Values estimated by a neural network for real and hypothetical materials (not calculations).

Q: What does ML-r2SCAN+rVV10 give for I41md NbAs(001) on Cmcm CaPtO3(011), fit 2 (remark: this method failed a lab check)?
A: The work of separation W_sep is 4.61 J m⁻².

Q: What does ML-r2SCAN+rVV10 give for P42/mnm CrO2(110) on Cmcm VB(010) (remark: this method failed a lab check)?
A: The work of separation W_sep is 4.81 J m⁻².

Task: estimate the ML-r2SCAN+rVV10 result for Fm-3m NdSe(100) on Pnma TaVO5(100) (remark: this method failed a lab check).
Answer: work of separation W_sep 1.43 J m⁻²

Q: What does ML-r2SCAN+rVV10 give for monoclinic Nb2Se(001) on top of MgCu2-type NdPt2(110) (remark: this method failed a lab check)?
A: The work of separation W_sep is 2.03 J m⁻².

Q: What does ML-r2SCAN+rVV10 give for pyrite-type PtAs2(100) on top of cubic PbSe(100) (remark: this method failed a lab check)?
A: The work of separation W_sep is 0.75 J m⁻².

Task: estimate the ML-r2SCAN+rVV10 result for F-43m AlAs(110) on Pm-3m BaSnO3(100) (remark: this method failed a lab check).
Answer: work of separation W_sep 1.51 J m⁻²

Q: What does ML-r2SCAN+rVV10 give for B3 AlSb(110) on top of pyrochlore-type La2Zr2O7(110) (remark: this method failed a lab check)?
A: The work of separation W_sep is 0.74 J m⁻².

Task: estimate the ML-r2SCAN+rVV10 result for rhombohedral MnTiO3(01-12) on top of tetragonal Mo3B2(110), coincidence cell 3 (remark: this method failed a lab check).
Answer: work of separation W_sep 2.60 J m⁻²

Q: What does ML-r2SCAN+rVV10 give for P-3m1 PdTe2(0001) on P-6m2 MoP(10-11) (remark: this method failed a lab check)?
A: The work of separation W_sep is 1.81 J m⁻².

Task: estimate the ML-r2SCAN+rVV10 result for Cmcm Hf3AlN(010) on P-4m2 Si3Ge(112) [diamond structure (110)] (remark: this method failed a lab check).
Answer: work of separation W_sep 3.89 J m⁻²

Task: estimate the ML-r2SCAN+rVV10 result for R-3m Sb2Te3(0001) on Pnma SrZrO3(010) (remark: this method failed a lab check).
Answer: work of separation W_sep 0.40 J m⁻²

Task: estimate the ML-r2SCAN+rVV10 result for trigonal PtS2(0001) on top of orthorhombic Sb2Se3(100) (remark: this method failed a lab check).
Answer: work of separation W_sep 0.23 J m⁻²

Q: What does ML-r2SCAN+rVV10 give for orthorhombic YCuS2(100) on top of bct In(101) (remark: this method failed a lab check)?
A: The work of separation W_sep is 0.61 J m⁻².

Q: What does ML-r2SCAN+rVV10 give for tetragonal Sn(110) on top of tetragonal Bi2O2Te(101) (remark: this method failed a lab check)?
A: The work of separation W_sep is 0.69 J m⁻².

Task: estimate the ML-r2SCAN+rVV10 result for NaCl-type LiI(100) on top of chalcopyrite CuInTe2(001), coincidence cell 4 (remark: this method failed a lab check).
Answer: work of separation W_sep 0.19 J m⁻²

Task: estimate the ML-r2SCAN+rVV10 result for tetragonal WB(001) on top of cubic SrS(100) (remark: this method failed a lab check).
Answer: work of separation W_sep 0.90 J m⁻²

Q: What does ML-r2SCAN+rVV10 give for hexagonal WC(10-10) on top of cubic CdS(110) (remark: this method failed a lab check)?
A: The work of separation W_sep is 0.96 J m⁻².

Task: estimate the ML-r2SCAN+rVV10 result for cubic LaPt2(111) on top of hexagonal AgCoO2(0001) (remark: this method failed a lab check).
Answer: work of separation W_sep 3.70 J m⁻²

Q: What does ML-r2SCAN+rVV10 give for tetragonal MgF2(100) on top of rhombohedral NaRhO2(10-14) (remark: this method failed a lab check)?
A: The work of separation W_sep is 0.73 J m⁻².

Task: estimate the ML-r2SCAN+rVV10 result for tetragonal Ta2B(001) on top of tetragonal CrO2(100) (remark: this method failed a lab check).
Answer: work of separation W_sep 5.11 J m⁻²

Task: estimate the ML-r2SCAN+rVV10 result for hexagonal Hf3Al3C5(0001) on top of cubic Pd16S7(110) (remark: this method failed a lab check).
Answer: work of separation W_sep 3.51 J m⁻²

Q: What does ML-r2SCAN+rVV10 give for cubic CeO2(110) on top of monoclinic Pb2O3(10-1) (remark: this method failed a lab check)?
A: The work of separation W_sep is 1.21 J m⁻².

Q: What does ML-r2SCAN+rVV10 give for bct In(101) on top of rhombohedral NaRhO2(10-14) (remark: this method failed a lab check)?
A: The work of separation W_sep is 1.42 J m⁻².

Task: estimate the ML-r2SCAN+rVV10 result for orthorhombic SnS(100) on top of tetragonal Hf2Ge(112) (remark: this method failed a lab check).
Answer: work of separation W_sep 2.12 J m⁻²

Task: estimate the ML-r2SCAN+rVV10 result for Pm-3m ThRh3(111) on R-3 MgPdF6(0001) (remark: this method failed a lab check).
Answer: work of separation W_sep 4.18 J m⁻²

Task: estimate the ML-r2SCAN+rVV10 result for Im-3m Li(110) on Pnnm OsSb2(110) (remark: this method failed a lab check).
Answer: work of separation W_sep 1.85 J m⁻²

Task: estimate the ML-r2SCAN+rVV10 result for delafossite PtCoO2(01-12) on top of orthorhombic ZrGeTe4(010) (remark: this method failed a lab check).
Answer: work of separation W_sep 0.63 J m⁻²

Task: estimate the ML-r2SCAN+rVV10 result for C2/c MgGeO3(110) on Fm-3m Cu(111), fit 3 (remark: this method failed a lab check).
Answer: work of separation W_sep 1.10 J m⁻²

Task: estimate the ML-r2SCAN+rVV10 result for body-centered cubic Li(110) on top of orthorhombic AlInN2(100) [wurtzite (11-20)] (remark: this method failed a lab check).
Answer: work of separation W_sep 2.25 J m⁻²

Q: What does ML-r2SCAN+rVV10 give for palmierite-type Ba3P2O8(0001) on top of cubic AlP(110) (remark: this method failed a lab check)?
A: The work of separation W_sep is 0.22 J m⁻².

Task: estimate the ML-r2SCAN+rVV10 result for B35 CoSn(10-10) on top of orthorhombic CaH2(001) (remark: this method failed a lab check).
Answer: work of separation W_sep 1.48 J m⁻²

Task: estimate the ML-r2SCAN+rVV10 result for Pnnm FeP2(010) on P63mc AlN(0001)A, fit 2 (remark: this method failed a lab check).
Answer: work of separation W_sep 2.75 J m⁻²